Surrogate-model predictions

With ML-r²SCAN+rVV10, we obtain for In(110) [I4/mmm] grown on BaGeF₆(112̄0) [R3̄m] (remark: this method failed a lab check: work of separation) a work of separation (WoS) of 0.28 J m⁻². With ML-r²SCAN+rVV10, we obtain for PtCoO₂(0001) [R3̄m] grown on NbGe₂(0001) [P6₂22] a work of separation (WoS) of 5.71 J m⁻². Calculations on TiCoSb(100) [F4̄3m] grown on Al₂O₃(100) [C2/m] with ML-r²SCAN+rVV10 yield a work of separation (WoS) of 0.82 J m⁻². With ML-r²SCAN+rVV10, we obtain for Ru₇B₃(101̄0) [P6₃mc] grown on YbIn(100) [Pm3̄m] a work of separation (WoS) of 3.2 J m⁻².